{"compound": "Sn6GeTe3C2S6", "space_group": "P1", "method": "ML-r2SCAN + SOC", "linear spin-splitting coefficient of the conduction band [eV Å]": 0.4167}
{"compound": "LaPaS4O8F2", "space_group": "R3c", "method": "ML-r2SCAN + SOC", "linear spin-splitting coefficient of the conduction band [eV Å]": 0.0925}